Rough figures, taken from calculations and perturbed at random

[approximate hybrid DFT (HSE06)] wurtzite gallium mononitride [P6₃mc], C-Mn pair (CN–MnGa): complex binding energy for C_N⁻ + Mn_Ga⁻ → (C_N–Mn_Ga)²⁻ (> 0 is attractive) = -1.26 eV
[approximate hybrid DFT (HSE06)] monoclinic hafnium(IV) oxide [P2₁/c], H-N pair (Hᵢ–Nᵢ) (remark: H_i–N_i can rearrange into a lower defect; N_i can rearrange into a lower defect): complex binding energy for EF at midgap (> 0 is attractive) = 0.97 eV
[approximate hybrid DFT (HSE06)] alpha-aluminum(III) oxide [R3̄c], Hf-Si pair (HfAl–SiAl) (remark: Hf_Al–Si_Al(-4) can rearrange into a lower defect; some electrons of Hf_Al–Si_Al(-4) may be the host's own): (2-/4-) CTL above the VBM = 7.91 eV
[approximate hybrid DFT (HSE06)] wurtzite aluminium nitride, Ti-Zr pair (TiAl–ZrAl): complex binding energy for EF at the VBM (> 0 is attractive) = -0.21 eV
[approximate hybrid DFT (HSE06)] α-quartz silicon(IV) oxide [P3₂21], Al-Mg pair (AlSi–MgSi): complex binding energy for Al_Si⁻ + Mg_Si⁻ → (Al_Si–Mg_Si)²⁻ (> 0 is attractive) = -0.44 eV
[approximate DFT (r2SCAN)] hexagonal boron nitride, Crᵢ migration, neutral charge state (remark: At the highest saddle the closed shell isn't the lowest electronic state; If the spin changes on the way, to 4 unpaired electrons, the barrier in r2SCAN could be as low as 0.35 eV; If the spin changes on the way, to 4 unpaired electrons, the barrier in HSE06 could be as low as 0.19 eV; If the spin changes on the way, to 2 unpaired electrons, the barrier in r2SCAN in the smaller cell could be as low as 1.31 eV): migration energy in the (0 0 1) plane = 2.23 eV
[approximate hybrid DFT (HSE06)] zinc-blende gallium monoarsenide, Ga-In pair (GaAs–InGa): complex binding energy for Ga_As⁰ + In_Ga⁰ → (Ga_As–In_Ga)⁰ (> 0 is attractive) = 0.06 eV
[approximate DFT (r2SCAN)] SrTiO3 [I4/mcm], Cl migration by the interstitial mechanism, tetragonal, charge +1: ΔEm for 3D migration = 2.11 eV
[approximate hybrid DFT (HSE06)] cubic Y2O3 [Ia-3], N on O's site next to Si on Y's site: complex binding energy for N_O⁻ + Si_Y⁺ → (N_O–Si_Y)⁰ (> 0 is attractive) = 1.14 eV
[approximate hybrid DFT (HSE06)] β-gallium sesquioxide [C2/m], Be-Sn pair (BeGa–SnGa): complex binding energy for Be_Ga⁰ + Sn_Ga⁺ → (Be_Ga–Sn_Ga)⁺ (> 0 is attractive) = 0.03 eV